# Approximate values from a learned model for materials that may not exist (not simulated directly)

Within ML-QSGW, CdIn2GeP4 (I-42m) is found to have an estimated VBM–CBM gap of 1.84 eV.